{"compound": "monoclinic RbGaCr₂O₈", "space_group": "C2/m", "system": "N substituting for Cr", "method": "ML-HSE06", "remark": "further charges may be stable", "(+/0) thermodynamic transition level above the valence band edge [eV]": 1.4}
{"compound": "amorphous Zr₆₇Nb₂₅Si₈ alloy", "method": "ML-r2SCAN", "remark": "a learned potential made the glass", "formation energy E_f [eV atom⁻¹]": 0.0}
{"compound": "hexagonal La₆PdSb₂", "space_group": "P6̄2m", "method": "ML-r²SCAN, from the Fermi surface", "direction-averaged plasma frequency [eV]": 1.7}
{"compound": "monoclinic KTl₂YCl₆", "space_group": "P2₁/c", "method": "ML-HSE06", "predicted electronic band gap [eV]": 5.4}
{"compound": "rhombohedral VOF", "space_group": "R3̄m", "system": "native vanadium interstitial", "method": "ML-HSE06", "remark": "further charges may be stable", "(0/−) thermodynamic transition level above the valence band edge [eV]": 2.6}
{"compound": "triclinic Cd₈SnGeSe₅O₅", "space_group": "P1̄", "method": "ML-r²SCAN+rVV10", "predicted electronic band gap [eV]": 0.4}
{"compound": "cubic RuP", "space_group": "Fm3̄m", "system": "(100)-oriented surface", "method": "ML-r2SCAN", "E_vac − E_F [eV]": 4.9}
{"compound": "orthorhombic CdSbSe₂Cl", "space_group": "Pnma", "method": "ML-r²SCAN+rVV10", "bulk modulus B [GPa]": 36}
{"compound": "two-layer TaReTe₄", "method": "ML-r²SCAN+rVV10", "remark": "this method failed a lab check", "ideal work of separation [J m-2]": 0.35}
{"compound": "tetragonal Mg₅Cu₄NiAg₅Ir", "space_group": "I4/mmm", "method": "ML-r2SCAN", "plasma energy [eV]": 5.7}
{"compound": "cubic CdSe(110) deposited on hexagonal CdS(112̄0)", "method": "ML-r²SCAN+rVV10", "remark": "this method failed a lab check", "work of separation W_sep [J m-2]": 0.7}
{"compound": "rhombohedral Ga₃PO₇(112̄0) deposited on cubic In₂O₃(100)", "method": "ML-r²SCAN+rVV10", "remark": "this method failed a lab check", "work of separation W_sep [J m-2]": 2.1}
{"compound": "RhGa", "space_group": "Pm-3m", "system": "(110) surface", "method": "an ML model of the study of adsorption in HSE06+D4 (starting from r²SCAN's structures)", "adsorption energy ΔE_H calculated with HSE06+D4 [eV]": -0.4}
{"compound": "NbIr in contact with amorphous ZrO₂", "method": "ML-r2SCAN", "remark": "a learned potential made the glass; this method failed a lab check", "gate electrode EWF [eV]": 4.1}
{"compound": "Ta2PtAl3", "space_group": "R-3m", "method": "ML-r²SCAN+rVV10", "bulk modulus B [GPa]": 199}
{"compound": "SrSe3", "space_group": "Pc", "method": "ML-r²SCAN+rVV10", "bulk modulus B [GPa]": 31}